Estimates for ideal, clean interfaces

Q: What does ML-r2SCAN+rVV10 give for AuSn₄(010) [Ccce] on NbO(100) [Pm-3m]?
A: The interface separation energy is 2.34 J/m^2.

Task: estimate the ML-r2SCAN+rVV10 result for P63/mmc Co(0001) on Pa-3 MgSe2(100) (remark: this method failed a lab check: work of separation).
Answer: interface separation energy 1.62 J/m^2

Task: estimate the ML-r2SCAN+rVV10 result for I41/amd Sn(101) on I41/amd HfSiO4(100) (remark: this method failed a lab check: work of separation).
Answer: interface separation energy 0.6 J/m^2

Q: What does ML-r2SCAN+rVV10 give for Mo₂N(001) covered by La(111) (remark: this method has passed no lab check, and failed one on pairs that react)?
A: The work of interfacial separation per unit area is 2.75 J/m^2.

Q: What does ML-r2SCAN+rVV10 give for CuS₂(110) [Pa-3] on PbF₂(110) [Fm-3m] (remark: this method failed a lab check: work of separation)?
A: The interface separation energy is 0.47 J/m^2.

Task: estimate the ML-r2SCAN+rVV10 result for BaNb₄O₆(001) [P4/mmm] on Pt₂Si(100) [I4/mmm].
Answer: interface separation energy 1.33 J/m^2

Task: estimate the ML-r2SCAN+rVV10 result for B₁₃C₂(0001) [R-3m] on LaB₆(111) [Pm-3m].
Answer: interface separation energy 3.46 J/m^2

Q: What does ML-r2SCAN+rVV10 give for K(110) on Ti2N(110) (anti-rutile structure) (remark: this method has passed no lab check, and failed one on pairs that react)?
A: The work of interfacial separation per unit area is 1.01 J/m^2.

Q: What does ML-r2SCAN+rVV10 give for Ca-terminated CaZrO₃(010) covered by Ru(0001) (remark: this method failed a lab check: a work of adhesion's change between two substrates)?
A: The work of interfacial separation per unit area is 1.23 J/m^2.

Q: What does ML-r2SCAN+rVV10 give for FePd(001) [P4/mmm] on CoPt(101) [P4/mmm]?
A: The interface separation energy is 4.56 J/m^2.

Task: estimate the ML-r2SCAN+rVV10 result for TiRu(100) [Pm-3m] on V₆C₅(0001) [P3₁12].
Answer: interface separation energy 5.61 J/m^2

Task: estimate the ML-r2SCAN+rVV10 result for TaMoN(001) [P4/nmm] on TbNiSb(100) [F-43m] (remark: this method failed a lab check: work of separation).
Answer: interface separation energy 1.85 J/m^2

Q: What does ML-r2SCAN+rVV10 give for NbB(010) [Cmcm] on TiGe₂(010) [Fddd]?
A: The interface separation energy is 3.68 J/m^2.

Q: What does ML-r2SCAN+rVV10 give for NbRh₃(110) [Pm-3m] on CuGaS₂(110) [I-42d] (remark: this method failed a lab check: work of separation)?
A: The interface separation energy is 2.98 J/m^2.

Task: estimate the ML-r2SCAN+rVV10 result for Cu₃Au(100) [Pm-3m] on GaSb(100) [F-43m] (remark: this method failed a lab check: work of separation).
Answer: interface separation energy 2.02 J/m^2

Task: estimate the ML-r2SCAN+rVV10 result for WO₃(010) covered by Ba(110) (remark: this method failed a lab check: a work of adhesion's change between two substrates).
Answer: work of interfacial separation per unit area 2.67 J/m^2

Task: estimate the ML-r2SCAN+rVV10 result for R-3m NaErS2(10-14) on Pbca PdS2(001).
Answer: interface separation energy 0.48 J/m^2

Task: estimate the ML-r2SCAN+rVV10 result for PtTe₂(0001) [P-3m1] on CdS(10-10) [P6₃mc] (remark: this method failed a lab check: work of separation).
Answer: interface separation energy 0.45 J/m^2

Q: What does ML-r2SCAN+rVV10 give for YSi₂(001) [I4₁/amd] on NiB(010) [Cmcm]?
A: The interface separation energy is 2.49 J/m^2.

Q: What does ML-r2SCAN+rVV10 give for Ti₆Ge₅(010) [Ibam] on Cs₂Se₃(010) [Cmc2₁] (remark: this method failed a lab check: work of separation)?
A: The interface separation energy is 1.03 J/m^2.

Task: estimate the ML-r2SCAN+rVV10 result for Pm-3m LiTl(100) on P21/c Pt5Se4(001).
Answer: interface separation energy 2 J/m^2

Task: estimate the ML-r2SCAN+rVV10 result for Nb₃S₄(10-10) [P6₃/m] on Re(10-10) [P6₃/mmc].
Answer: interface separation energy 2.33 J/m^2

Task: estimate the ML-r2SCAN+rVV10 result for Bi₂Te₃(0001) [R-3m] on KLaO₂(10-14) [R-3m].
Answer: interface separation energy 0.36 J/m^2

Q: What does ML-r2SCAN+rVV10 give for Pd(111) [Fm-3m] on BeO(0001)B [P6₃mc] (remark: this method failed a lab check: work of separation)?
A: The interface separation energy is 1.39 J/m^2.